Estimated by a model fitted to DFT

ML-predicted DFT-HSE06 run on MgO, pair made of the lithium interstitial and phosphorus incorporated on the oxygen sublattice (Li_i–P_O) finished: binding energy (positive if they attract) (P_O(+3) + Li_i(+1) → P_O–Li_i(+4)) = -0.7 eV